Machine-learning estimates for materials that may not exist

ML-r2SCAN0 run on Ba2HfO4 (barium hafnium oxide) (space group Pbam, No. 55) finished: high-frequency dielectric constant ε∞ = 3.61